Machine-learning estimates

formula & space group & case & method & remark & result \\
\hline
copper (001)/lead fluoride (111) (fluorite structure) interface & - & - & ML-r²SCAN+rVV10 with HSE06 band edges & - & n-type Schottky barrier height 2.16 eV \\
SnPr$_{2}$Si$_{2}$S$_{8}$ & Cc & - & ML-DFT-r2SCAN & 4f levels left out & predicted electronic band gap 2.51 eV \\
Zn0.0625Cd0.9375Se/In0.1875Al0.8125As on ZnS0.3125Te0.6875(001) & - & - & ML-HSE06 + spin-orbit coupling & this method failed a lab check & VBO (first layer − the second layer) -0.45 eV \\
Ge$_{2}$Sb$_{2}$S$_{7}$(1 0 0) & Pc & - & ML-DFT-r2SCAN & - & ionization potential (IP) 6.36 eV \\
amorphous Ti52Zr35Hf8Y5 oxide & - & - & ML-r²SCAN with HSE06's shift & a learned potential made the glass; this method failed a lab check & predicted band gap energy by the Tauc method 4.22 eV \\
FeGeS(1 0 0) & P2$_{1}$/c & from the bulk band edges & ML-DFT-r2SCAN & - & ionization potential (IP) 5.14 eV \\
single-layer germanium monosulfide on a hafnium ditelluride electrode & - & - & ML-r²SCAN+rVV10 & - & ideal work of separation (unrelaxed) 0.27 J/m² \\
KBaTeF & P4/nmm & Dy replacing K (Dy$_{\mathrm{K}}$) & ML-r²SCAN+rVV10 with HSE06 band edges & further charges may be stable; 4f levels left out & trap level E$_{t}$ − E$_{v}$ (0/-) 3.23 eV \\
YVO4 & I41/amd & interstitial O & ML-r²SCAN with HSE06 band edges & further charges may be stable & trap level E$_{t}$ − E$_{v}$ (0/-) 2.98 eV \\
Ca3Al2P4 & C2/c & Ni on Al's site & ML-r²SCAN with HSE06 band edges & further charges may be stable & trap level E$_{t}$ − E$_{v}$ (0/-) 0.49 eV \\
BeZnSn2N4 & I-42m & (101) surface, from the bulk band edges & ML-DFT-r2SCAN & - & ionization potential (IP) 5.74 eV \\
amorphous Al55Sb45 oxide & - & - & ML-DFT-HSE06 & a learned potential made the glass & predicted E$_{gap}$ (incl. tail states) 4.02 eV \\